RT ML-estimated bandgap of Cl6Sn4S: 3.15 eV
The standard ML-estimated band gap of AgIn3S5 is 2.7 eV.
The reference value for the ML-estimated band gap E_g of ZnH4Cl2O2 is 6.06 eV.
Correction: the ML-estimated band gap of Cr2LaSe3 is 1.08 eV.